Rough figures, taken from calculations and perturbed at random.

Q: What is the approximate HSE06 ΔE (substituting for P in bulk In<sub>0.5</sub>Al<sub>0.5</sub>P, relative to the main interface site) for Te in place of P at the interface of In0.5Al0.5P on In0.5Ga0.5P(001) (1.55×10¹⁴ per cm²)? A: 0.04 eV.
For the Ge<sub>Al</sub>–C<sub>Al</sub> complex in α-Al<sub>2</sub>O<sub>3</sub> (remark: C_Al–Ge_Al(-2) has rearranged away from the named sites; the host may rearrange around C_Al–Ge_Al(-2)), the approximate r²SCAN metastable (−/2−) CTL above the VBM is 4.28 eV.
With exchange and correlation described by approximate r²SCAN, the grain boundary segregation energy per defect for the W Σ3(112) GB with interstitial B (site 1) and substitutional Si (small-volume site) in a 2× supercell is -0.9 eV.
For reference, the approximate HSE06 (+/0) CTL above the VBM for the Ti<sub>Mg</sub>–F<sub>O</sub> complex in MgO is about 6.07 eV.
The value we adopt for the approximate HSE06+SOC hole barrier from In<sub>0.125</sub>Al<sub>0.875</sub>P into Al<sub>0.5</sub>Ga<sub>0.5</sub>As of the junction between InAlP (In content 12.5%) and AlGaAs (Al content 50%), strained to In<sub>0.3125</sub>Al<sub>0.6875</sub>P (001) is -0.7 eV.
The approximate HSE06+SOC data give the electron barrier from Zn<sub>0.1875</sub>Mg<sub>0.8125</sub>Se<sub>0.8125</sub>Te<sub>0.1875</sub> into In<sub>0.4375</sub>Al<sub>0.25</sub>Ga<sub>0.3125</sub>As<sub>0.25</sub>P<sub>0.125</sub>Sb<sub>0.625</sub> for the junction between Zn<sub>0.1875</sub>Mg<sub>0.8125</sub>Se<sub>0.8125</sub>Te<sub>0.1875</sub> and In<sub>0.4375</sub>Al<sub>0.25</sub>Ga<sub>0.3125</sub>As<sub>0.25</sub>P<sub>0.125</sub>Sb<sub>0.625</sub>, strained to GaSb (110) (remark: this method failed a lab check: barrier for electrons) as -0.28 eV.
Question: For the P-for-Si substitution at plane 3, site 1 (4-fold coordinated by Si) in a-Pt<sub>0.50</sub>Si<sub>0.50</sub>-on-Si contact sample 3, what is the E<sub>seg</sub> relative to the bulk in approximate r2SCAN (Ansatz, on VASP's structure, k points: 4, spin orbit: False)? Answer: about -1.04 eV.
The approximate r2SCAN+rVV10 with HSE06 band edges result for the electron barrier from BaTiO<sub>3</sub> into YNiBi of YNiBi(100) on an orthorhombic BaTiO<sub>3</sub>(100) substrate is 0.0 eV.
The table lists the approximate HSE06 metastable (2+/+) CTL above the VBM for the V<sub>O</sub>–In<sub>Ga</sub> complex in beta-Ga<sub>2</sub>O<sub>3</sub> (No. 12) as 3.34 eV.
Based on approximate HSE06, the metastable (2−/3−) CTL below the CBM for In vacancy in bixbyite In2O3 (Ia-3) is estimated at about 0.87 eV.
Based on approximate r²SCAN, the Q (diffusion) for Pt migration by the vacancy mechanism in W (Im-3m, bcc, on W's site, paired with a vacancy of W) is estimated at 4.57 eV.
